Surrogate-model predictions for materials that may not exist.

1. Ba3P3N7 [P2/c]: ML-r²SCAN electron band mass 1.51 m0
2. interface of barium stannate with Ba0.5Sr0.5TiO3, coherently strained to (001)-oriented KTaO3: an ML model of a dielectric-dependent hybrid+SOC (remark: this method failed a lab check) valence band discontinuity ΔE_v (positive if higher in the first layer) -0.87 eV
3. a-Ta2O5/gallium phosphide heterojunction: ML-r²SCAN with hybrid band edges (remark: a learned potential made the glass; this method failed a lab check) conduction band offset (barrier for electrons) 0.65 eV
4. MgCdZn2S4 [Pc]: ML-HSE electronic dielectric constant 4.74
5. calcium(111)/scheelite-structured barium tungstate (101): ML-r²SCAN+rVV10 with HSE06 band edges barrier height Φ_Bn 0.84 eV
6. Mn4Nb2Zn2BiSe13 [P3m1]: ML-r²SCAN+rVV10 formation energy per atom -0.75 eV per atom
7. a-Ge0.28Sb0.26Se0.29S0.17: ML-r²SCAN+rVV10 (remark: a learned potential made the glass) density 4.77 g/cm3
8. LaAuO2 [P21/m], interstitial lanthanum: ML-HSE (remark: further charges may be stable) transition level ε(0/+1) measured from the VBM 2.33 eV
9. tetragonal pentatungsten trisilicide (100)/cubic cadmium selenide (110): ML-r²SCAN+rVV10 with HSE06 band edges (remark: this method failed a lab check) barrier height Φ_Bn -0.15 eV
10. amorphous Sn47Zn28Zr12Sb13 oxide: ML-r²SCAN+rVV10 (remark: a learned potential made the glass) density 6.19 g/cm3
11. BaCa4La3Cu8Ge8 [P-6m2]: ML-r²SCAN predicted bandgap energy 0.00 eV
12. tungsten diphosphide/zinc selenide (001): ML-r²SCAN interfacial energy 1.64 J/m²
13. BaMg8Be3Cd4S16 [I-4m2]: ML-r²SCANh formation energy per atom -1.41 eV per atom
14. Fr3Sr2F7 [I4/mmm]: ML-r²SCAN electron band mass 0.44 m0
15. Be4TeS3 [P21]: ML-HSE predicted bandgap energy 3.63 eV
16. monolayer bismuth selenide/zirconium(0001) interface: ML-r²SCAN+rVV10 ideal work of separation (unrelaxed) 5.38 J/m²